compound	functional	remark	E-modulus [GPa]
non-crystalline Ca41Ir6N53	ML-r2SCAN meta-GGA	a learned potential made the glass; the modulus is about 15% above a fully relaxed glass's	58
non-crystalline 94.2TiO2·5.8Al2O3	ML-r2SCAN+rVV10	a learned potential made the glass	128
non-crystalline In0.58B0.42O1.036N0.309	ML-r2SCAN+rVV10	a learned potential made the glass	95
a-Fe54Hf22Nb4Ge20	ML-r2SCAN meta-GGA	a learned potential made the glass; the modulus is about 15% above a fully relaxed glass's	123
a-W43Ta39C18	ML-r2SCAN meta-GGA	a learned potential made the glass; the modulus is about 15% above a fully relaxed glass's	221
non-crystalline 62.5SiO2·13.6Al2O3·23.9TiO2	ML-r2SCAN+rVV10	a learned potential made the glass	76
non-crystalline 81.7SnO2·18.3Li2O	ML-r2SCAN+rVV10	a learned potential made the glass	115
non-crystalline Mg6Ge10Te38Se46	ML-r2SCAN+rVV10	a learned potential made the glass	18.1
non-crystalline La0.66Si0.25Al0.09O0.864N0.507	ML-r2SCAN+rVV10	a learned potential made the glass	87
amorphous As8Ag9Se80Te3	ML-r2SCAN+rVV10	a learned potential made the glass	17.7
non-crystalline Ag20Mg12Te68	ML-r2SCAN+rVV10	a learned potential made the glass	32.4
amorphous P83Zr17	ML-r2SCAN meta-GGA	a learned potential made the glass; the modulus is about 15% above a fully relaxed glass's	69
non-crystalline Ni63Si23H14 (2.137 g/cm3)	ML-r2SCAN+rVV10	a learned potential made the glass	136
non-crystalline (SnO2)0.69(ZrO2)0.16(GeO2)0.15	ML-r2SCAN+rVV10	a learned potential made the glass	121
amorphous Hf71Lu18Zr11 oxynitride with 21% N	ML-r2SCAN+rVV10	a learned potential made the glass	149
non-crystalline Fe61N8H31 (1.175 g/cm3)	ML-r2SCAN+rVV10	a learned potential made the glass	86
amorphous Si51Sb13Se36	ML-r2SCAN+rVV10	a learned potential made the glass	40.4
non-crystalline Si51H49 (at.%, 2.218 g/cm3)	ML-r2SCAN+rVV10	a learned potential made the glass	89
non-crystalline 67.7SiO2·26.5MgO·5.8P2O5	ML-r2SCAN+rVV10	a learned potential made the glass	71
amorphous Co54Fe10Si24B12	ML-r2SCAN meta-GGA	a learned potential made the glass; the modulus is about 15% above a fully relaxed glass's	186
non-crystalline 39.2GeO2·39.2ZnO·18.6WO3·3.1In2O3	ML-r2SCAN+rVV10	a learned potential made the glass	64
amorphous Zr48Ca20B17Mo15	ML-r2SCAN meta-GGA	a learned potential made the glass; the modulus is about 15% above a fully relaxed glass's	55
non-crystalline Zr0.6La0.4O1.354N0.297	ML-r2SCAN+rVV10	a learned potential made the glass	107
non-crystalline 87ZrO2·9.3SrO·3.6K2O	ML-r2SCAN+rVV10	a learned potential made the glass	117
amorphous Zn54Te29Nb17 oxide	ML-r2SCAN+rVV10	a learned potential made the glass	66
non-crystalline 88.7Al2O3·11.3MgO	ML-r2SCAN+rVV10	a learned potential made the glass	159
non-crystalline Si0.69Zr0.21Mg0.1O1.051N0.566	ML-r2SCAN+rVV10	a learned potential made the glass	127
non-crystalline W18As8Te50Se24	ML-r2SCAN+rVV10	a learned potential made the glass	24.0
amorphous Sb33Sr24Ga14Te29	ML-r2SCAN+rVV10	a learned potential made the glass	32.1
non-crystalline Bi24Sb2Te74	ML-r2SCAN+rVV10	a learned potential made the glass	20.9
amorphous As30S37Te33	ML-r2SCAN+rVV10	a learned potential made the glass	16.9
amorphous Ti83Co9Si8 oxide	ML-r2SCAN+rVV10	a learned potential made the glass	115